Estimates, from a fitted model

Columns: ML-estimated band gap [electron volts]; ML-estimated average volume per atom [Å³]
Sm1.89Bi0.11Ir2O7 | 0.21 12.42
monoclinic C0.95Hf0.05K2O3 (No. 12) | 5.5 15.82
Ti(WSe4)2 | 0.75 25.5
Mg6Se5O | 4.2 19.17
Cu1.95Be0.05O | 2.4 12.70
Zr0.22Ti0.78Se2 | 0.11 22.3
Sr0.97La0.03O | 5.6 17.20
Gd0.7Tl1.3Se3 | 1.0 27.7
CsCl0.94Nb0.06 | 3.4 38.0
Rb2KYCl6 | 6.6 32.9
KSe | 1.7 35.3
Lu2CoZr0.03Mn0.97O6 | 1.4 10.86
Lu2As0.05O2.95 | 5.4 14.08
CrSr3O6 | 1.4 15.93
GaCa2LiO4 | 5.4 12.41
LiLaSiSe4 (Ama2) | 2.8 25.0
La3.95Sm0.05Ti3O12 | 3.9 12.37
Mn2NbCa4O9N | 2.2 12.62
rhombohedral Al0.66Sb1.34Te3 (No. 166) | 0.53 30.8
Ca3Se3ClO8 | 4.8 15.76
Li2HgGeO4 | 3.2 11.89
Cr4Eu3S9 | 1.1 19.66
GdRbTe2 | 2.3 37.5
cubic BiNa3S3 (No. 198) | 2.1 23.5